Machine-learning estimates, not calculations

B interstitial in charge state +1 in HfO2 (polar orthorhombic) was studied in surrogate HSE06, where its kinetic barrier to long-range diffusion equals 1.25 eV.
Interstitial Fe with charge +4 in Ga2O3 (β-phase) was studied in ML-r2SCAN, where its migration barrier equals 0.94 eV.
Diffusing Cu interstitials [+2] in BN (space group P63/mmc) (hexagonal) was studied in ML-estimated r2SCAN, where its diffusion barrier equals 0.25 eV.
Within ML-estimated HSE06, the Ar interstitial in the 0 charge state in Y2O3 (bixbyite) is found to have a rate-limiting migration barrier of 1.33 eV.
Within surrogate r2SCAN, interstitially diffusing Au [+2] in Al2O3 (corundum) is found to have a long-range migration barrier of 1.91 eV.
Within ML-estimated r2SCAN, Se_i [+2] in MgO (space group Fm-3m) (rock-salt) is found to have a hopping barrier for long-range diffusion of 1.37 eV.
Within surrogate HSE06, Ru(i)^+3 in 3C-SiC is found to have a migration barrier of 2.99 eV.
Chromium migration by the interstitial mechanism in Y3Al5O12 (space group Ia-3d) (garnet, charge +1) was studied in ML-HSE06, where its migration barrier equals 0.79 eV.
W on the Zn site paired with a Zn vacancy in the 0 charge state in zinc-blende ZnS was studied in surrogate HSE06, where its migration enthalpy equals 1.99 eV.
Within ML-r2SCAN, interstitial Pt atoms carrying total charge 0 in LiTaO3 (rhombohedral) is found to have a migration enthalpy of 1.12 eV.
The 0 state of the interstitial Te atom in Ge (diamond-cubic) was studied in ML-r2SCAN, where its long-range migration barrier equals 1.22 eV.
As(i) carrying total charge +5 in LaAlO3 (space group R-3c) (rhombohedral) was studied in ML-predicted HSE06, where its migration barrier equals 2.73 eV.